Estimates, from a fitted model

For each compound: ML-estimated band gap [electron volts]; ML-estimated energy of formation [eV/atom]
Mn7CoO12 = 1.72 -1.96
Zn0.1Hg0.9S = 1.29 -0.32
Tl1.6Ag0.4SnTe3 = 0.31 -0.28
NaRbY2F8 (Cmcm) = 10.44 -3.99
K4Ni3Bi10S20 = 0.76 -0.56
Nd2MgMnO6 = 2.39 -3.17
AgBiSe0.8S0.2O = 1.03 -0.69
K2Ga3NaSe6 (C2/c) = 2.58 -1.08
Na10Ta4Zn3O18 = 4.21 -2.46
Tl2Hg2.85Zn0.15Te4 = 0.85 -0.23
Cs2MgGe3Se7.84S0.16 (P212121) = 2.14 -0.83
Mg2NiGeO4 (I-42m) = 3.33 -2.25
CdTa2O6 = 3.92 -2.75
BaTe0.95Se0.05 = 3.18 -2.04
GdInS3 = 1.66 -1.52
Cs2Cu2Bi2S5 = 0.98 -0.69
Cu1.92Ag0.08ZnSnS4 = 1.49 -0.59
MgGa2Sb2Se2S5 = 2.00 -0.73
In0.159Y0.371Ga0.37Al0.1As = 1.00 -0.81
ScCuCa0.006Mn0.004O2 = 3.87 -2.67
Cs1.92K0.08Hg3I8 = 2.51 -0.77
Cs2BaSi3Se8 = 2.93 -1.16
Sc3Be2Tl3ZnSe9 = 1.54 -1.19
PbBiO2Br0.2Cl0.8 = 2.54 -1.32